ML-r²SCAN with HSE06 band edges gives the V3Rh–c-BN(110) interface (remark: this method failed a lab check) a barrier height ΦBn of 3.02 eV.